Estimated by a model fitted to DFT

Task: estimate the ML-r²SCAN+rVV10 result for cubic LaRh₂(111) covered by monoclinic Ta₂Te₃(20-1).
Answer: work of interfacial separation 1.49 J m-2

Task: estimate the ML-r²SCAN+rVV10 result for monoclinic BiO₂(111) covered by cubic C(110).
Answer: work of interfacial separation 2.84 J m-2